Estimates for ideal, clean interfaces

formula & theory & remark & work per unit area to separate the interface into two free surfaces [J/m^2] \\
\hline
C2/c Ta$_6$S(10-1)/F-43m CuCl(110) interface & ML-r2SCAN+rVV10 & this method failed a lab check: work of separation & 2 \\
R-3m Ti$_8$C$_5$(01-12)/Pnma GeS(100) interface & ML-r2SCAN+rVV10 & this method failed a lab check: work of separation & 1.8 \\
Fm-3m CoSi$_2$(111)/F-43m ZnS(111)A interface & ML-r2SCAN+rVV10 & this method failed a lab check: work of separation & 1.1 \\
P-4m2 Si$_3$Ge(112) [diamond structure (110)]/F-43m TbNiSb(110) interface & ML-r2SCAN+rVV10 & - & 2.1 \\